trigonal Hf₃Te₇ (space group #147) / ML-r2SCAN, quasi-harmonic to first order / mean linear thermal expansion coefficient at 300 K from r2SCAN: 14.9 10⁻⁶/K
cubic K₁₆S₇ (space group #217) / ML-DFT-r2SCAN / mean linear CTE at 300 K: 29.1 10⁻⁶/K
cubic As₂Te₃ (space group #206) / ML-DFT-r2SCAN / mean linear CTE at 300 K: 20.0 10⁻⁶/K
Zr2ZnSb3 (space group P-4m2) / ML-DFT-r2SCAN / mean linear CTE at 300 K: 11.6 10⁻⁶/K
monoclinic Rh₃TiZr₂ (space group #11) / ML-r2SCAN, quasi-harmonic to first order / mean linear thermal expansion coefficient at 300 K from r2SCAN: 8.4 10⁻⁶/K
tetragonal HfCa₂O₄ (space group #139) / ML-r2SCAN, quasi-harmonic to first order / mean linear thermal expansion coefficient at 300 K from r2SCAN: 11.2 10⁻⁶/K
monoclinic GdCs₆As₁₄P₂ (space group #10) / ML-r2SCAN, quasi-harmonic to first order / mean linear thermal expansion coefficient at 300 K from r2SCAN: 22.8 10⁻⁶/K
orthorhombic Zn₅Rh (space group #65) / ML-r2SCAN, quasi-harmonic to first order / mean linear thermal expansion coefficient at 300 K from r2SCAN: 17.9 10⁻⁶/K
monoclinic Zn₇RaO₈ (space group #8) / ML-DFT-r2SCAN / mean linear CTE at 300 K: 5.9 10⁻⁶/K
tetragonal Co₂ZrB₂ (space group #139) / ML-r2SCAN, quasi-harmonic to first order / mean linear thermal expansion coefficient at 300 K from r2SCAN: 6.8 10⁻⁶/K
Fr2NaSr3As3 (space group P-3) / ML-r2SCAN, quasi-harmonic to first order / mean linear thermal expansion coefficient at 300 K from r2SCAN: 20.4 10⁻⁶/K
Lu3HfMgB3N8 (space group P63/mmc) / ML-r2SCAN, quasi-harmonic to first order / mean linear thermal expansion coefficient at 300 K from r2SCAN: 4.9 10⁻⁶/K